Surrogate-model predictions

Ni3P(100)/BaAg2(112) junction | ML-estimated r2SCAN+rVV10 | separation work 2.09 J/m^2
Ti2N(210)/Th(111) junction | ML-estimated r2SCAN+rVV10 | separation work 2.73 J/m^2
NiSi2(110)/GdAlO3(001) junction | ML-estimated r2SCAN+rVV10 (remark: this method failed a lab check: work of separation) | separation work 1.2 J/m^2
I4/mcm Ta2Ni(110) on P63mc CuI(10-10) | ML-estimated r2SCAN+rVV10 (remark: this method failed a lab check: work of separation) | separation work 2.59 J/m^2
Sb(0001)/YZn(111) junction | ML-estimated r2SCAN+rVV10 | separation work 2.12 J/m^2
Ta2AlC(0001)/ZnSe(110) junction | ML-estimated r2SCAN+rVV10 (remark: this method failed a lab check: work of separation) | separation work 2.42 J/m^2
Ti(10-11)/NaHoS2(10-14) junction | ML-estimated r2SCAN+rVV10 (remark: this method failed a lab check: work of separation) | separation work 1.84 J/m^2
NiF2(110)/DyNiSb(100) junction | ML-estimated r2SCAN+rVV10 | separation work 1.3 J/m^2
Im-3m Fe(100) on P63/mmc Ru(0001) | ML-estimated r2SCAN+rVV10 | separation work 4.78 J/m^2
YRh2(110)/Li(110) junction | ML-estimated r2SCAN+rVV10 | separation work 2.36 J/m^2
Mo(100)/hexagonal GaN(10-10) junction | ML-estimated r2SCAN+rVV10 (remark: this method failed a lab check: work of separation) | separation work 2.95 J/m^2
HfS3(001)/Sr4As2O(001) junction | ML-estimated r2SCAN+rVV10 | separation work 0.57 J/m^2
VB(010)/YSi(010) junction | ML-estimated r2SCAN+rVV10 | separation work 2.67 J/m^2
Pm-3m Cu3Au(100) on I4/mcm Fe2B(211) | ML-estimated r2SCAN+rVV10 | separation work 3.68 J/m^2
CuPd(110) on LiTaO3(10−10) (lithium niobate structure) | ML-estimated r2SCAN+rVV10 (remark: this method failed a lab check: a work of adhesion's change between two substrates) | ideal work of separation (W_sep) 1.03 J/m^2
Nb4O5(100)/Ti3InN(110) junction | ML-estimated r2SCAN+rVV10 | separation work 3.74 J/m^2